Machine-learning estimates, not calculations

1. Pm-3m SrHg (110)/P42/mnm RuO2 (100) interface: ML-estimated r2SCAN+rVV10 work of separation 2.6 J/m²
2. R-3m MoB2(10-14) on I4/mmm TaNi2(112): ML-estimated r2SCAN+rVV10 work of separation 4.6 J/m²
3. Pt3Sn(111) on ZrN(001) (rock salt structure): ML-estimated r2SCAN+rVV10 (remark: this method has passed no lab check, and failed one on pairs that react) work of separation 2.9 J/m²
4. Fm-3m MgO (100)/P312 SrGeTeO6 (11-20) interface: ML-estimated r2SCAN+rVV10 work of separation 0.7 J/m²
5. P63/mmc Pt2Si3 (0001)/Fm-3m Pd (111) interface: ML-estimated r2SCAN+rVV10 work of separation 4.3 J/m²
6. Co (0001) on top of Zr-terminated 211 MAX-type Zr2SnC (0001): ML-estimated r2SCAN+rVV10 (remark: this method has passed no lab check, and failed one on pairs that react) work of separation 4.6 J/m²
7. Pm-3m YZn (100)/I-42d SiO2 (001) interface: ML-estimated r2SCAN+rVV10 (remark: this method failed a lab check: work of separation) work of separation 3.3 J/m²
8. Fd-3m YRh2 (100)/Cmcm ZrGe2 (021) interface: ML-estimated r2SCAN+rVV10 work of separation 3.1 J/m²
9. Fm-3m TiC(100) on R-3m RbLaSe2(10-14): ML-estimated r2SCAN+rVV10 (remark: this method failed a lab check: work of separation) work of separation 0.6 J/m²
10. P4/mbm V3B2(201) on Fm-3m Au(110): ML-estimated r2SCAN+rVV10 work of separation 3.3 J/m²
11. Pm-3m ScAl3 (100)/Pm-3m YbPd (111) interface: ML-estimated r2SCAN+rVV10 work of separation 3.2 J/m²
12. P6/mmm LaCu2(10-11) on P21/m Pt6Si5(001): ML-estimated r2SCAN+rVV10 work of separation 2.9 J/m²